Estimated by a model fitted to DFT

crystal, theory, interfacial work of separation [J m⁻²]
P4/mmm BaNb4O6(001) on Fm-3m Fe3Al(100), ML-estimated r2SCAN+rVV10, 2.98